Surrogate-model predictions

* rutile GeO2 in P42/mnm, complex of substitutional Ba on the Ge sublattice and C on the O site: surrogate HSE06 (remark: shallow levels aren't counted) (+4/+2) level measured from the valence band maximum 1.41 eV
* monoclinic Ga2O3, Mg on Ga's site next to Mn on Ga's site: ML-HSE06 (remark: shallow levels aren't counted) ε(+2/+1) above the valence band maximum 0.18 eV
* wurtzite GaN, Ti in place of one Ga atom next to an extra, interstitial F atom: estimated HSE06 charge-conserving binding energy for Ti_Ga(+1) + F_i(+1) → Ti_Ga–F_i(+2) -0.01 eV
* ZB GaAs, Cd occupying one Ga site immediately neighbouring Mo substituting for Ga: estimated HSE06 binding energy evaluated at mid-gap 0.35 eV
* HfO2 in P21/c, diffusing Mg interstitials [0], monoclinic: surrogate r2SCAN rate-limiting migration barrier 2.21 eV
* HfZrO4 in Pc, Ta-on-Hf substitution paired with one Be atom in place of a host Zr atom at nearest-neighbour distance, an ordered alloy: ML-HSE06 (remark: shallow levels aren't counted) transition level below conduction band (-1/-2) 0.53 eV
* AlN in P63mc, migration of interstitial cadmium, wurtzite, charge 0: ML-predicted HSE06 migration barrier 0.54 eV
* 4H-SiC in P63mc, Al on Si's site next to Pd on C's site: ML-predicted HSE06 binding energy (attraction positive) for Al_Si(-1) + Pd_C(0) → Al_Si–Pd_C(-1) 0.31 eV
* beta-Si3N4, Si-on-N substitution paired with the Sn-on-Si substitution at nearest-neighbour distance: estimated HSE06 neutral complex dissociation energy 1.7 eV
* α-Al2O3 in R-3c, nearest-neighbor pair of interstitial Cr and a Mg atom occupying an Al site: estimated HSE06 reaction energy gain for Mg_Al(-1) + Cr_i(+2) → Mg_Al–Cr_i(+1) 1.18 eV
* LaAlO3 in R-3c, Cr(i)^+2, rhombohedral: estimated r2SCAN migration enthalpy 1.71 eV
* ZrSiO4 in I41/amd, N_i with charge -1, zircon-type: ML-HSE06 activation energy for migration 1.4 eV
* zinc-blende BAs, Si in place of one As atom beside Br on the As site: ML-predicted HSE06 binding energy (positive if they attract) (Fermi level at the valence band's top) 0.83 eV
* diamond cubic Si, interstitial Co next to interstitial Cr: estimated HSE06 pair binding energy (Co_i(0) + Cr_i(0) → Co_i–Cr_i(0)) 0.58 eV
* zinc-blende AlAs, F on As's site next to In on Al's site: surrogate HSE06 (remark: shallow levels aren't counted) ε(+1/0) referenced to the valence band edge 0.85 eV
* rutile SnO2 in P42/mnm, Ta_Sn-N_i pair: surrogate HSE06 pair binding energy for a Fermi level at the valence band's top -0.57 eV
* diamond, one Si atom in place of a host C atom as a nearest neighbour of the Bi_C substitutional defect: ML-estimated HSE06 (remark: shallow levels aren't counted) transition level above valence band (+2/+1) 0.1 eV
* α-quartz SiO2 in P3221, nearest-neighbor pair of Y in place of one Si atom and substitutional Na on the Si sublattice: ML-estimated HSE06 complex binding energy with E_F at mid-gap 0.47 eV
* anatase TiO2, Zn_Ti-F_i complex: ML-predicted HSE06 (remark: shallow levels aren't counted) location of ε(0/-1) above the valence band edge 1.12 eV
* bixbyite In2O3, nearest-neighbour configuration of Ga substituting for In and Ca occupying one In site: ML-predicted HSE06 pair binding energy at total charge 0 0.36 eV
* B1 MgO, Ga on Mg's site next to interstitial N: estimated HSE06 (remark: shallow levels aren't counted) transition level above valence band (+2/+1) 1.79 eV
* sinoite (Si2N2O), nearest-neighbor pair of In on the Si site and As at a N site: ML-predicted HSE06 binding energy (positive if they attract) (As_N(+1) + In_Si(0) → As_N–In_Si(+1)) 1.86 eV
* monoclinic ZrO2, Ti on Zr's site next to Ti on Zr's site: ML-estimated HSE06 binding energy (positive if they attract) (Ti_Zr(0) + Ti_Zr(0) → Ti_Zr–Ti_Zr(0)) 0.11 eV
* zinc-blende ZnTe, In on Zn's site next to P on Te's site: estimated HSE06 association energy for In_Zn(+1) + P_Te(-1) → In_Zn–P_Te(0) 0.59 eV
* zinc-blende GaP in F-43m, nearest-neighbor pair of an O interstitial and F in place of one P atom: ML-estimated HSE06 binding energy for F_P(+2) + O_i(0) → F_P–O_i(+2) 0.78 eV
* BeO in P63mc, Ti interstitial carrying total charge +2, wurtzite: ML-r2SCAN migration barrier 1.49 eV
* cubic Sc2O3 in Ia-3, complex of a B_Sc substitution and substitutional Y on the Sc sublattice: ML-predicted HSE06 (remark: shallow levels aren't counted) energy of the 0/-2 transition above the valence band top 5.32 eV
* cubic Y2O3 in Ia-3, Ge at an Y site paired with an extra, interstitial N atom: ML-estimated HSE06 energy lowering upon pairing, Ge_Y(+1) + N_i(-1) → Ge_Y–N_i(0) 1.37 eV
* wurtzite ZnO, interstitial Zn next to interstitial Zn: ML-predicted HSE06 (remark: shallow levels aren't counted) +4/+2 thermodynamic level (from VBM) 1.99 eV
* HfSiO4 in I41/amd, Ga on the Si sublattice and one F atom in place of a host O atom side by side: surrogate HSE06 binding energy for all-neutral constituents 6.57 eV
* CuAu-type InGaAs2, Mn_In-W_In complex, an ordered alloy: ML-HSE06 neutral-state association energy 0.76 eV
* α-SnO, Ti atom occupying a Sn site paired with an extra, interstitial Be atom: ML-predicted HSE06 equilibrium binding energy at the valence band's top 0.19 eV